crystal  symmetry  case  theory  remark  result
CsTl3(SeO3)2F6  No. 164  -  ML-r2SCAN+SOC  -  valence spin splitting 0.00 meV
Cu6Ga2Mg  C2/m  -  ML-r²SCAN  -  colour CIELAB (L*) 84.1
PdAuIn2  No. 225  -  ML-r2SCAN+rVV10  -  magnetic moment 0.000 μB/atom
TiPd3Rh10AuSe18  No. 65  -  ML-r²SCAN  -  reflectance (650 nm) 47.3 %
InGa7As8  F-43m  interstitial H, in the growth that favours it most  ML-r2SCAN with HSE06 band edges  further charges may be stable  formation energy with Fermi level at valence band top (charge +1) 1.42 eV
CsMnF3 (cesium manganese fluoride)  No. 221  -  ML-r2SCAN+U and HSE06  -  ionic permittivity 5.4
V(AsF4)F  C2/m  -  ML-r2SCAN+U and HSE06  -  strongest infrared line 456 cm-1
La6Y9Ta3CrPd6  P-3m1  -  ML-r²SCAN  -  unscreened plasma energy of free electrons 2.20 eV
Ca2YZn3CoIr  No. 123  -  ML-r²SCAN  -  states at the Fermi level 0.447 per eV per atom
Sc14Cu7Ag5Hg2  C2/m  -  ML-r²SCAN  -  interband ε2 (0.75 eV) 38.3
KNb(AsO4)2  No. 12  -  ML-r²SCAN  -  electron polaron binding 286 meV
ordered Rb1.5K0.5ZnGe  No. 6  -  ML-HSE  -  estimated least direct gap with spin-orbit coupling 0.96 eV
ScAgSeS  C2  -  ML-r2SCAN+rVV10  -  estimated least direct gap with spin-orbit coupling 1.29 eV
TaO2 (tantalum dioxide)  No. 88  (105) surface  ML-r²SCAN  -  tensile surface stress averaged over directions -0.05 N/m
Na2Al4Hg2Se2O15  P-1  -  ML-r2SCAN+SOC  -  conduction spin splitting coefficient α 0.0000 eV Å
Ni2AlNbO6  No. 146  -  ML-r2SCAN+U  -  zero point energy 72.0 meV/atom